Calculated results with some random noise added

formula	symmetry	system	functional	remark	result
diamond-cubic Ge	Fd-3m	Sb on Ge's site next to interstitial O	approximate DFT-HSE06	-	E_bind (Sb(Ge)⁺ + O(i)⁰ ⇌ (Sb(Ge)–O(i))⁺, positive if bound) 0.14 eV
m-HfO2	-	complex of a native O interstitial and a native O interstitial	approximate DFT-HSE06	O_i–O_i(-4) may not be converged	E_bind (Fermi energy at the conduction band edge, positive if bound) -0.32 eV